Machine-learning estimates, not calculations

Q: What does ML-DFT-HSE06 give for the complex formed by antisite Hf on the O sublattice and Li at an interstitial site in monoclinic HfO₂?
A: The binding energy (positive if they attract) (Hf_O(+4) + Li_i(+1) → Hf_O–Li_i(+5)) is -0.4 eV.

Q: What does ML-predicted DFT-HSE06 give for Y on Al's site next to Zr on Al's site in alpha-Al2O3 (R-3c) (remark: shallow levels aren't counted)?
A: The transition level above valence band (+2/+1) is 0.13 eV.